Crystal, Space group, System, Method, Result
NiCa2, "Cmcm, No. 63", -, ML-r2SCAN meta-GGA, volume-normalized absorption cross section of a small nanosphere in water (700–1350 nm) 7.27 μm²/μm³
Mg3Si9B36C, "R3m, No. 160", -, ML-r2SCAN meta-GGA, isochoric specific heat capacity (298 K) 0.884 J g⁻¹ K⁻¹
Cs2BaPbBr6, P21/c, -, ML-r2SCAN+rVV10 and r2SCAN, hole polaron binding energy 114 meV
Ti2SeO3, "R-3m, No. 166", -, ML-r2SCAN+rVV10, V/N 14.3 Å^3/atom
SnTa2O6, P4, -, ML-r2SCAN + SOC, CB spin-splitting coefficient α 0.2007 eV Å
Rh5Co, "C2/m, No. 12", -, ML-r2SCAN meta-GGA, interband ε2 at 3 eV 15.9
Y2PtPdAl4, "P-3m1, No. 164", -, ML-r2SCAN meta-GGA, minimum plasma frequency 2.96 eV
Y5S2Ge2, "Cmce, No. 64", -, ML-r2SCAN meta-GGA, atomisation energy per atom including spin-orbit effects 5.21 eV atom⁻¹
Zn5InMg4, "P4/mmm, No. 123", -, ML-r2SCAN meta-GGA, elastic stiffness C44 31.0 GPa
Sr2BiAlS5, "Cmc21, No. 36", "(310)-oriented surface, from the bulk band edges", ML-HSE06 hybrid DFT, electron affinity χ 3.27 eV
Co6AlZn, I4/mmm, -, ML-r2SCAN meta-GGA, perceptual lightness L* 81.6
SrAlSiN3, P21, -, ML-r2SCAN meta-GGA, maximum piezoelectric energy-harvesting figure of merit (FOM) 4.44 GPa
Li3(SiO3)(OH), P21/m, -, ML-r2SCAN+rVV10 shifted to the HSE06 gap, direct absorption onset at α = 1 μm⁻¹ 7.44 eV
Ce5Si2IF, C2/c, -, ML-r2SCAN meta-GGA, E_coh 4.84 eV atom⁻¹
SrPt8Cu4, "I4/mmm, No. 139", -, ML-r2SCAN meta-GGA, reflectance at 650 nm 62.4 %
Ba2In3Ag2Sn3Pt4, P-6, -, ML-r2SCAN meta-GGA, ΔHf (incl. SOC) -0.59 eV atom⁻¹